Surrogate-model predictions

1. rutile SnO2, P occupying one O site and the O monovacancy on neighbouring sites: estimated HSE06 binding energy (positive if they attract) (between neutral defects) 1.6 eV
2. 2H-MoS2 [P63/mmc], Cu on Mo's site next to Si on Mo's site: ML-HSE06 binding energy with the Fermi level at the conduction band's bottom -0.78 eV
3. β-Si3N4, single Sc atom replacing Si as a nearest neighbour of Sc occupying one Si site: ML-estimated HSE06 fixed-charge binding energy (q = -1) 0.18 eV
4. wurtzite BeO, nearest-neighbour pair of the La-on-Be substitution and the Ga_Be substitutional defect: ML-estimated HSE06 complex binding energy, Ga_Be(-1) + La_Be(+1) → Ga_Be–La_Be(0) 1.26 eV
5. B4 ZnO, nearest-neighbour pair of the Be_Zn substitutional defect and the Ta-on-Zn substitution: estimated HSE06 defect-pair binding energy for Be_Zn(0) + Ta_Zn(+2) → Be_Zn–Ta_Zn(+2) 0.2 eV
6. wurtzite AlN [P63mc], As-on-N substitution adjacent to one W atom in place of a host Al atom: estimated HSE06 binding energy (positive if they attract) (As_N(0) + W_Al(+1) → As_N–W_Al(+1)) 0.86 eV
7. c-BN, Fe at an interstitial site immediately neighbouring interstitial Na: estimated HSE06 defect-pair binding energy for Fe_i(+2) + Na_i(+1) → Fe_i–Na_i(+3) -1.09 eV
8. alpha-SnO [P4/nmm], Ti on Sn's site next to Zn on Sn's site: ML-estimated HSE06 Fermi-level-dependent binding energy at the valence band's top 0.07 eV